Learned estimates of DFT results for possibly hypothetical materials

[ML-r2SCAN meta-GGA] BaCaAgZn (010) surface (Amm2): surface energy = 0.48 J/m2
[ML-r2SCAN meta-GGA] Sr7Gd3Ta3ZnSO19 (P21/m), (101) surface: surface energy = 1.06 J/m2
[ML-r2SCAN meta-GGA] Y₂Pd₅Ge₂ (001) surface (P4/mmm): surface energy = 1.32 J/m2
[ML-r2SCAN meta-GGA] lutetium chromite (152) surface (Cmcm): surface energy = 1.78 J/m2
[ML-r2SCAN meta-GGA] Mn2NiN (P63/mmc), (10-10) surface: surface energy = 1.51 J/m2
[ML-r2SCAN+rVV10] SiSe2 (Pa-3), (210) surface: surface energy = 0.15 J/m2
[ML-r2SCAN meta-GGA] NaCu₆O₈ (331) surface (Fm3̄m): surface energy = 0.83 J/m2
[ML-r2SCAN meta-GGA] C6H4CuN4O2 (P21/c), (001) surface: surface energy = 0.13 J/m2
[ML-r2SCAN meta-GGA] ZnCu₂PdPt₁₀Rh₂ (113̄) surface (Pc): surface energy = 1.77 J/m2
[ML-r2SCAN meta-GGA] tetralithium pyrophosphate (012) surface (P2₁/c): surface energy = 0.50 J/m2
[ML-GGA-PBEsol] Hf3Rh (Pnma), (122) surface: surface energy = 2.00 J/m2
[ML-r2SCAN+rVV10] Cu5TeSe4 (I4/mmm), (001) surface: surface energy = 0.32 J/m2